Machine-learning estimates, not calculations

crystal	space group	case	theory	remark	result
4H-SiC	-	cadmium-nitrogen pair (Cd$_{C}$–N$_{C}$)	surrogate HSE	shallow levels aren't counted	trap level E$_{t}$ − E$_{v}$ (+2/+1) 0.3 eV
2H-MoS2	P63/mmc	Be on Mo's site next to W on Mo's site	ML-estimated HSE	shallow levels aren't counted	trap level E$_{t}$ − E$_{v}$ (-1/-2) 0.59 eV
A-La$_{2}$O$_{3}$	-	beryllium-carbon pair (Be$_{La}$–C$_{La}$)	ML-estimated HSE	-	complex binding energy (isolated defects minus complex) for (Be$_{La}$–C$_{La}$)$^{-2}$ formed from Be$_{La}^{-1}$ + C$_{La}^{-1}$ 0.76 eV
Ge-I	-	sodium-zinc pair (Na$_{Ge}$–Zn$_{Ge}$)	estimated HSE	-	complex binding energy (isolated defects minus complex) for (Na$_{Ge}$–Zn$_{Ge}$)$^{0}$ formed from Na$_{Ge}^{+1}$ + Zn$_{Ge}^{-2}$ + h⁺ 1.53 eV
monoclinic ZrO2	P21/c	Nb on Zr's site next to P on Zr's site	surrogate HSE	-	complex binding energy (isolated defects minus complex) for E$_{F}$ at midgap 0.24 eV
bixbyite Y$_{2}$O$_{3}$	-	interstitial nitrogen (N$_{i}$) diffusion, -1 charge state	ML-HSE	-	migration barrier 1.63 eV
monoclinic HfO$_{2}$	P2$_{1}$/c, no. 14	hafnium-sodium pair (Hf$_{O}$–Na$_{Hf}$)	ML-HSE	shallow levels aren't counted	trap level E$_{t}$ − E$_{v}$ (+3/+1) 2.56 eV
sinoite (Si$_{2}$N$_{2}$O)	-	silicon-tin pair (Si$_{O}$–Sn$_{Si}$)	ML-predicted HSE	-	complex binding energy (isolated defects minus complex) for neutral defects 1.13 eV
AlN	P63mc	Co migration by the interstitial mechanism, wurtzite, charge +3	ML-estimated r²SCAN	-	migration barrier 2.77 eV
β-Ga2O3	C2/m	C on O's site next to Ta on Ga's site	ML-estimated HSE	shallow levels aren't counted	trap level E$_{t}$ − E$_{v}$ (+2/0) 2.65 eV
α-quartz SiO$_{2}$	P3$_{2}$21, no. 154	nitrogen-niobium pair (N$_{O}$–Nb$_{Si}$)	ML-HSE	-	complex binding energy (isolated defects minus complex) for (N$_{O}$–Nb$_{Si}$)$^{0}$ formed from N$_{O}^{-1}$ + Nb$_{Si}^{+1}$ 2.29 eV
antiferrodistortive SrTiO$_{3}$	-	aluminum-carbon pair (Al$_{Sr}$–C$_{O}$)	ML-predicted HSE	shallow levels aren't counted	trap level E$_{t}$ − E$_{v}$ (+7/+5) 1.76 eV